Surrogate-model predictions

{"compound": "hexagonal La2O3", "space_group": "P-3m1", "system": "substitutional Ti on the La sublattice beside Nb at a La site", "method": "ML-HSE06", "complex binding energy for total charge -2 [eV]": 0.3}